* Rh4Sb3 [I-43d, no. 220]: ML-r2SCAN predicted band gap 0.00 eV
* Cu2Cr3NbS8 [P4mm, no. 99]: ML-r2SCAN predicted band gap 0.00 eV
* Ba2MgP2 [Ibam, no. 72]: ML-r2SCAN+rVV10 predicted band gap 1.13 eV
* CaGe2S2 [P-3m1, no. 164]: ML-r2SCAN+rVV10 predicted band gap 0.00 eV
* YPd2Au6 [C2/m]: ML-r2SCAN predicted band gap 0.00 eV
* YPdRuO5 [Pbam]: ML-r2SCAN predicted band gap 0.00 eV
* Ba3P2 [Ia-3, no. 206]: ML-r2SCAN predicted band gap 1.20 eV
* TlSb2 [P-3m1, no. 164]: ML-optB86b-vdW predicted band gap 0.00 eV
* MgPt5Ge3 [Cmcm]: ML-PBEsol predicted band gap 0.00 eV
* Ge2Au4Pt [Cmmm, no. 65]: ML-r2SCAN predicted band gap 0.00 eV
* SnTa2O6 [P321, no. 150]: ML-r2SCAN predicted band gap 2.54 eV
* SrGaSn5 [Cmc21]: ML-r2SCAN predicted band gap 0.00 eV
* Ba2TiSe3Te [Immm, no. 71]: ML-r2SCAN+rVV10 predicted band gap 0.00 eV
* Y6Th6Fe3Co3N16 [Cm, no. 8]: ML-r2SCAN predicted band gap 0.00 eV
* Ba3Mg3Cu2Bi4 [P4/mmm, no. 123]: ML-r2SCAN+rVV10 predicted band gap 0.00 eV
* BiPbTe3 [P-31m, no. 162]: ML-optB86b-vdW predicted band gap 0.00 eV